ML-r2SCAN+rVV10 predicts that P6/mmm AlB2(0001) on Pm-3m BaSnO3(110) (remark: this method failed a lab check) has a work of separation of 2.47 J/m².

ML-r²SCAN gives the Be–Te exchange defect in B3 BeTe (charge: 0) an energy to exchange two nearby atoms of 9.23 eV.

ML-r²SCAN gives InCrF6 [R-3] a static permittivity of 5.63.

ML-r2SCAN+D3 gives Ge25Se44Si10Te21 glass (remark: a learned potential made the glass) a formation energy of -0.16 eV/atom.

an ML model of a dielectric-dependent hybrid+SOC predicts that the interface of β-AlInxGa1−xO3 (x = 0.5) with β-(AlxGa1−x)2O3 (x = 0.375) on a (−201) β-Al0.25Sc1.75O3 substrate (remark: this method failed a lab check) has an electron barrier from the first layer into the second of 0.42 eV.

ML-r²SCAN predicts that Be8Zn4Se3S9 [Cc, no. 9] has a static permittivity of 8.0.

ML-r2SCAN with HSE06 band edges gives WN on top of Si(111) (remark: this method failed a lab check) an electron barrier of 0.32 eV.

ML-r²SCAN predicts that the neutral V_O defect in PtSn15O32 [P-4m2, no. 115] (O-rich conditions) has a defect formation energy of 3.16 eV.

an ML model of a dielectric-dependent hybrid+SOC gives the interface of β-(AlxGa1−x)2O3 (x = 0.625) with β-AlScO3 on a (−201) β-Al0.25Ga1.75O3 substrate (remark: this method failed a lab check) a hole barrier from the first layer into the second of -0.12 eV.

ML-r2SCAN+rVV10 with HSE06 band edges gives a film of I-42d AgInS2(110) on Fdd2 Au2O3(010) a valence offset (film less substrate) of 0.52 eV.

ML-r²SCAN gives LiTaTe2O8 [P-3m1] (remark: without LO-TO splitting) a top optical phonon of 901 cm-1.

ML-r2SCAN+rVV10 gives S81Sb3Se16 glass (remark: a learned potential made the glass) a density of 2.50 g/cm³.

ML-r²SCAN predicts that Li4Sn3O8 [C2/m] has an energy of formation of -1.97 eV/atom.

ML-r2SCAN+rVV10 predicts that the (1 1 -1) SnHf3S6 surface [C2/m, no. 12] has a work function of 4.32 eV.

ML-HSE06+SOC gives Ge0.90625Sn0.09375/GaAs0.8125P0.1875 on AlAs0.625P0.375(001) (remark: this method failed a lab check) a hole barrier from the first layer into the second of 0.93 eV.

ML-r²SCAN predicts that the (5 1 -1) Ti5Nb2Cr5 surface [C2/m, no. 12] has a work function of 4.41 eV.